Machine-learning estimates (not calculations)

ML-PBEsol run on hexagonal AgSb (space group P6_3/mmc, No. 194) finished: Young modulus = 51 GPa
ML-r2SCAN run on rhombohedral Mg4Pd3Sn (space group R-3m, No. 166) finished: Young modulus = 73 GPa
ML-r2SCAN+rVV10 run on monoclinic C12H12CaCl2O8 (space group P2_1/c, No. 14) finished: Young modulus = 19.4 GPa
ML-r2SCAN run on monoclinic HoIn3Hf5Ge8Se24 (space group Cm, No. 8) finished: Young modulus = 35.0 GPa
ML-r2SCAN+rVV10 run on triclinic C7H9Cl4Hg2NO (space group P-1, No. 2) finished: Young modulus = 14.9 GPa
ML-r2SCAN run on orthorhombic TbZnAl (space group Pnma, No. 62) finished: Young modulus = 132 GPa
ML-r2SCAN run on cubic K4Li4Mo3Se7 (space group Fm-3m, No. 225) finished: Young modulus = 38.6 GPa
ML-r2SCAN run on tetragonal ZrMnIrP (space group I-4m2, No. 119) finished: Young modulus = 215 GPa
ML-r2SCAN+rVV10 run on YTi2Pd3 (space group P4/mmm) finished: Young modulus = 103 GPa
ML-r2SCAN run on tetragonal PrRu2P2 (space group I4/mmm, No. 139) finished: Young modulus = 173 GPa
ML-r2SCAN+U run on monoclinic FeScBiO6 (space group Pm, No. 6) finished: Young modulus = 173 GPa
ML-r2SCAN run on orthorhombic MoCoP (space group Pnma, No. 62) finished: Young modulus = 348 GPa
ML-r2SCAN run on rhombohedral La3Al3Ga3Ir7Os3 (space group R-3m, No. 166) finished: Young modulus = 182 GPa
ML-r2SCAN run on monoclinic Cr6Ga3O12F11 (space group P2_1, No. 4) finished: Young modulus = 159 GPa
ML-r2SCAN+rVV10 run on monoclinic MnPd8Te2 (space group C2/m, No. 12) finished: Young modulus = 93 GPa
ML-r2SCAN run on monoclinic ScZr2TaC4 (space group P2/m, No. 10) finished: Young modulus = 435 GPa